These calculated values have been blurred a little, so none is exact.

The partition energy (inside Ge less inside Si) for Cu_i at the Ge/Si(110) heterointerface (impurity sheet density 1.59×10¹⁴ cm⁻²) (remark: another sort of site lies lower), according to approximate DFT-r2SCAN, is 0.50 eV.
If you need the partition energy (inside AlAs less inside GaAs) for the P-on-As substitutional defect at the interface of AlAs on (001)-oriented GaAs (impurity sheet density 1.56×10¹⁴ cm⁻²), approximate DFT-HSE06 gives about -0.11 eV.
Next is Fe in place of Ga or In at the interface of In0.5Ga0.5P on GaAs(001) (1.56×10¹⁴ per cm²), where approximate DFT-HSE06 puts the partition energy (inside In0.5Ga0.5P less inside GaAs) at -0.11 eV.
For reference, the approximate DFT-r2SCAN partition energy (inside In0.5Ga0.5P less inside GaAs) for a substitutional Sb impurity (As or P site) at the In0.5Ga0.5P/GaAs(001) interface (impurity sheet density 1.56×10¹⁴ cm⁻²) is about 0.15 eV.
The approximate DFT-r2SCAN functional places the partition energy (inside In0.5Al0.5As less inside In0.5Ga0.5As) for Cl as an interstitial at the interface of In0.5Al0.5As on In0.5Ga0.5As(001) (1.44×10¹⁴ per cm²) at about -0.1 eV.
In approximate DFT-r2SCAN, the partition energy (inside In0.5Al0.5P less inside In0.5Ga0.5P) associated with substitutional Sc on the Al, Ga or In site at the In0.5Al0.5P/In0.5Ga0.5P(001) heterointerface (impurity sheet density 1.55×10¹⁴ cm⁻²) is about 0.10 eV.
For arsenic replacing germanium or silicon at the interface between the Ge layer and the Si0.25Ge0.75(001) substrate (impurity sheet density 1.59×10¹⁴ cm⁻²) (remark: the alloy is an ordered stand-in), the partition energy (inside Ge less inside Si0.25Ge0.75) at the approximate DFT-HSE06 level of theory is 0.11 eV.
In approximate DFT-HSE06, the partition energy (inside Si0.75Ge0.25 less inside Si) associated with substitutional Se on Ge or Si sites at the Si0.75Ge0.25/Si(001) interface (impurity sheet density 1.69×10¹⁴ cm⁻²) (remark: the alloy is an ordered stand-in) is -0.19 eV.
In this work, the partition energy (inside Si0.75Ge0.25 less inside Si) for substitutional Ga on Ge or Si sites at the Si0.75Ge0.25/Si(001) interface (impurity sheet density 1.69×10¹⁴ cm⁻²) (remark: the alloy is an ordered stand-in) at the approximate DFT-HSE06 level is -0.21 eV.
This section concerns the N-on-As substitutional defect at the interface of Al0.25Ga0.75As on (001)-oriented GaAs (impurity sheet density 1.56×10¹⁴ cm⁻²), whose partition energy (inside Al0.25Ga0.75As less inside GaAs) in approximate DFT-r2SCAN is about -0.37 eV.
What does approximate DFT-r2SCAN give for the partition energy (inside Si0.5Ge0.5 less inside Si) of P in place of Ge or Si at the interface of Si0.5Ge0.5 on Si(110) (1.19×10¹⁴ per cm²) (remark: the alloy is an ordered stand-in)? about -0.01 eV.
The approximate DFT-r2SCAN value of the partition energy (inside In0.5Al0.5As less inside InP) for a substitutional S impurity (As or P site) at the In0.5Al0.5As/InP(001) interface (impurity sheet density 1.43×10¹⁴ cm⁻²) is about 0.05 eV.
For a substitutional Mn impurity (Ga or In site) at the In0.5Ga0.5As/InP(001) interface (impurity sheet density 1.43×10¹⁴ cm⁻²), the partition energy (inside In0.5Ga0.5As less inside InP) expected from approximate DFT-r2SCAN is -0.1 eV.
Checked the approximate DFT-r2SCAN partition energy (inside In0.5Al0.5P less inside In0.5Ga0.5P) for Se in place of P at the interface of In0.5Al0.5P on In0.5Ga0.5P(001) (1.55×10¹⁴ per cm²) and got 0.0 eV.
Checked the approximate DFT-HSE06 partition energy (inside Si0.75Ge0.25 less inside Si) for substitutional In on Ge or Si sites at the Si0.75Ge0.25/Si(001) interface (impurity sheet density 1.69×10¹⁴ cm⁻²) (remark: the alloy is an ordered stand-in) and got about -0.35 eV.
